ML-r2SCAN+rVV10 predicts that MoSe3P5 (P6/mmm) has a crystallographic density D$_x$ of 4.10 g/cm3.
ML-r2SCAN meta-GGA gives the Pd-Zn-Ag compound Pd$_9$Zn$_2$Ag (P4/mmm, No. 123) a real dielectric function ε$_1$(633 nm) of -10.7.
ML-r2SCAN meta-GGA gives Co4Ir (I4/m) an intensity reflection coefficient at 633 nm of 62.7 %.
ML-r2SCAN meta-GGA gives NiCrLaBS$_7$ (P1, No. 1) a crystallographic density D$_x$ of 3.68 g/cm3.